{"compound": "orthorhombic SrCl2", "space_group": "Pnma", "method": "ML-GW (G₀W₀@r²SCAN)", "estimated least direct gap [eV]": 8.40}
{"compound": "orthorhombic Ge10H18Br4O3", "space_group": "Cmcm", "method": "ML-HSE06", "estimated least direct gap [eV]": 3.51}
{"compound": "NH3TeO3", "space_group": "Pbca", "method": "ML-r²SCAN+rVV10", "estimated least direct gap [eV]": 3.89}
{"compound": "monoclinic CaGdAuTe3", "space_group": "P2_1/m", "method": "ML-HSE06", "estimated least direct gap [eV]": 0.74}
{"compound": "Al2WN4", "space_group": "R-3", "method": "ML-r²SCAN+rVV10", "estimated least direct gap [eV]": 3.16}
{"compound": "Ag2ZrO3", "space_group": "P63", "method": "ML-r²SCAN+U", "estimated least direct gap [eV]": 1.75}
{"compound": "monoclinic Na2PtO3", "space_group": "C2/c", "method": "ML-r²SCAN", "estimated least direct gap [eV]": 2.03}
{"compound": "monoclinic Cs2AlNpSe4", "space_group": "P2/m", "method": "ML-r²SCAN+rVV10", "estimated least direct gap [eV]": 0.64}